# Machine-learning estimates for real and hypothetical materials (not first-principles results)

Within ML-r2SCAN, monoclinic CdMgAcF₇ [P2₁/m] is found to have a Ranganathan–Ostoja-Starzewski anisotropy index of 0.86.
Within ML-r2SCAN, monoclinic Y₆GeC₂S₃ [C2/m] is found to have a Ranganathan–Ostoja-Starzewski anisotropy index of 0.229.
Gd6Al16ZnSi2O38 [P-1] was studied in ML-r2SCAN, where its Ranganathan–Ostoja-Starzewski anisotropy index equals 0.30.
Rh4Ga3Bi [Pm] was studied in ML-r2SCAN, where its Ranganathan–Ostoja-Starzewski anisotropy index equals 0.74.
Within ML-r²SCAN+rVV10, monoclinic VU₂Se₅ [Cm] is found to have a Ranganathan–Ostoja-Starzewski anisotropy index of 0.50.
hexagonal Pt₂Pd [P6/mmm] was studied in ML-r2SCAN, where its Ranganathan–Ostoja-Starzewski anisotropy index equals 0.79.
Within ML-r2SCAN, CaAg2InF8 [P2/m] is found to have a Ranganathan–Ostoja-Starzewski anisotropy index of 4.7.
Within ML-r2SCAN, Ba2Fe8Ag8W [I4/m] is found to have a Ranganathan–Ostoja-Starzewski anisotropy index of 0.64.
Y12TiIn3 [P4/mmm] was studied in ML-r2SCAN, where its Ranganathan–Ostoja-Starzewski anisotropy index equals 0.34.
Within ML-r2SCAN, orthorhombic Au₃PdNi₆Cu₆Co₂ [Cmm2] is found to have a Ranganathan–Ostoja-Starzewski anisotropy index of 1.08.
Hf2N3 [P-3m1] was studied in ML-r2SCAN, where its Ranganathan–Ostoja-Starzewski anisotropy index equals 9.0.
Within ML-r2SCAN, tetragonal Cu₃GdSr₅O₁₄ [P4/nmm] is found to have a Ranganathan–Ostoja-Starzewski anisotropy index of 0.120.